Estimated by a model fitted to DFT

Formula & Theory & Remark & Work of separation [J/m²] \\
\hline
Fm-3m LiBr(110) on R-3c Ga2O3(01-12) & ML-r2SCAN+rVV10 & - & 0.6 \\
P6$_3$/mmc Ru(0001)/R3m Ga$_3$PO$_7$(11$\bar{2}$0) & ML-r2SCAN+rVV10 & this method failed a lab check: work of separation & 2.3 \\
P6/mmm SrAg$_5$(0001)/P3$_1$21 GeO$_2$(10$\bar{1}$0) & ML-r2SCAN+rVV10 & this method failed a lab check: work of separation & 2.8 \\
Fd$\bar{3}$m LiZn(110)/P6$_2$22 NbGe$_2$(0001) & ML-r2SCAN+rVV10 & - & 2.3 \\
P2$_1$/c Ca$_3$WO$_6$(10$\bar{1}$)/R$\bar{3}$c GaBO$_3$(10$\bar{1}$1) & ML-r2SCAN+rVV10 & - & 1.4 \\
Ba(110) on Sr-terminated SrMoO$_3$(001) & ML-r2SCAN+rVV10 & this method has passed no lab check, and failed one on pairs that react & 0.8 \\
Cmcm Zr$_3$AlN(010)/Cmcm FeAl$_6$(001) & ML-r2SCAN+rVV10 & - & 3.7 \\
Os(0001) on MgGa$_2$O$_4$(001) & ML-r2SCAN+rVV10 & this method failed a lab check: a work of adhesion's change between two substrates & 1.2 \\
Pm-3m BaMoO3(111) on Pnma LaRhO3(110) & ML-r2SCAN+rVV10 & this method failed a lab check: work of separation & 4 \\
Cmc21 WP2(010) on R-3m Sr2NI(10-11) & ML-r2SCAN+rVV10 & this method failed a lab check: work of separation & 0.7 \\
C2/m Hf$_2$Te(100)/P$\bar{3}$1m PbSb$_2$O$_6$(10$\bar{1}$1) & ML-r2SCAN+rVV10 & this method failed a lab check: work of separation & 2.5 \\
Co(0001) on PtSi(011) & ML-r2SCAN+rVV10 & this method has passed no lab check, and failed one on pairs that react & 3.2 \\
C2/m NbSb2(001) on Pna21 MgGeN2(010) & ML-r2SCAN+rVV10 & this method failed a lab check: work of separation & 2.4 \\
P4$_2$/nmc Nb$_4$O$_5$(101)/I4/m Nb$_4$N$_5$(100) & ML-r2SCAN+rVV10 & - & 2.9 \\
Cmcm CrB(010) on P-3m1 La2O3(01-11) & ML-r2SCAN+rVV10 & this method failed a lab check: work of separation & 1.4 \\
P6/mmm ScB2(10-11) on Fm-3m SrPo(100) & ML-r2SCAN+rVV10 & this method failed a lab check: work of separation & 0.9 \\
Zr(0001) on Pb-terminated PbTiO$_3$(100) & ML-r2SCAN+rVV10 & this method failed a lab check: a work of adhesion's change between two substrates & 1.9 \\
P2$_1$/c Pt$_5$Se$_4$(001)/Pm$\bar{3}$m ErMg(110) & ML-r2SCAN+rVV10 & - & 3.1 \\
Fm$\bar{3}$m Al(110)/F$\bar{4}$3m ScPdSb(110) & ML-r2SCAN+rVV10 & this method failed a lab check: work of separation & 1.8 \\
P6/mmm TiB$_2$(0001)/R$\bar{3}$ CaSnO$_3$(01$\bar{1}$2) & ML-r2SCAN+rVV10 & this method failed a lab check: work of separation & 3.1 \\
P2$_1$2$_1$2 Pd$_7$Se$_4$(010)/I4$_1$/a AgTcO$_4$(112) & ML-r2SCAN+rVV10 & this method failed a lab check: work of separation & 0.8 \\
Fd-3m ZrW2(111) on Cmcm ScSi(010) & ML-r2SCAN+rVV10 & - & 3.5 \\
Pm$\bar{3}$m KTaO$_3$(100)/F$\bar{4}$3m SiGe(110) & ML-r2SCAN+rVV10 & - & 0.7 \\
Pnma Sr$_2$Ge(001)/P6$_3$mc GaN(10$\bar{1}$0) & ML-r2SCAN+rVV10 & - & 1.5 \\